# Properties predicted by machine learning

Calculations on CoF₃ (cobalt trifluoride) [C2/c] with ML-r2SCAN+U yield a magnetic moment of 0.000 μB/atom.